Estimated by a model fitted to DFT

NiAs-type RhTe(101̄1)/SnSe(100) [Pnma]
functional: surrogate r2SCAN+rVV10
remark: this method failed a lab check: work of separation
work of separation: 0.5 J/m²